Surrogate-model predictions

At the ML-predicted r²SCAN+rVV10 level, Hf2Te(100)/LuTaO4(010) (remark: this method failed a lab check: work of separation) shows a work of separation of 1.28 J/m².

According to ML-predicted r²SCAN+rVV10, Mo5Si3(110)/fcc Co(111) has a work of separation of 4.13 J/m².

According to ML-predicted r²SCAN+rVV10, Ti(0001) on Si3N4(10−10) (α-silicon nitride structure) (remark: this method failed its lab check) has a work of separation of 3.93 J/m².

At the ML-predicted r²SCAN+rVV10 level, Pnnm PtO2(100) on R-3c LaAlO3(10-14) shows a work of separation of 3.02 J/m².

According to ML-predicted r²SCAN+rVV10, LiTl(110)/c-BN(110) (remark: this method failed a lab check: work of separation) has a work of separation of 0.94 J/m².

At the ML-predicted r²SCAN+rVV10 level, RhSi(110)/GaAs(110) (remark: this method failed a lab check: work of separation) shows a work of separation of 1.26 J/m².

At the ML-predicted r²SCAN+rVV10 level, Fd-3m TiW(100) [bcc (100)] on P63/mmc Dy(0001) shows a work of separation of 3.03 J/m².

According to ML-predicted r²SCAN+rVV10, Mg(10-10)/YB12(111) has a work of separation of 3.86 J/m².

According to ML-predicted r²SCAN+rVV10, Ir2Si(100)/TiIr3(100) has a work of separation of 5.99 J/m².

At the ML-predicted r²SCAN+rVV10 level, YZn(100)/Sb2TeSe2(0001) (remark: this method failed a lab check: work of separation) shows a work of separation of 2.48 J/m².

At the ML-predicted r²SCAN+rVV10 level, Cu2SnTe3(121)/Cr2AlC(0001) shows a work of separation of 2.56 J/m².

At the ML-predicted r²SCAN+rVV10 level, KTbS2(10-14)/Ba3TiS5(001) shows a work of separation of 0.65 J/m².